Estimates from a network trained on simulations for known or invented materials:

Task: estimate the ML-r2SCAN+rVV10 result for monoclinic (H₃O)ClO₄ (P2₁/c).
Answer: effective mass of holes 12.6 m₀